Machine-learning estimates, not calculations

Compound & Symmetry & Case & Functional & Binding energy (positive if they attract) (Fermi level at the host's own trapped hole's level) [eV] \\
\hline
HfZrO4 & Pc & complex of Cu at a Hf site and substitutional La on the Hf sublattice, an ordered alloy & surrogate HSE06 & 1.02 \\